Within ML-r2SCAN+rVV10, Bi2ZnZrO6 (Cmc2_1) is found to have an estimated band gap of 2.80 eV.
Ti8Pb2C3N3 (R-3m) was studied in ML-r2SCAN meta-GGA, where its estimated band gap equals 0.00 eV.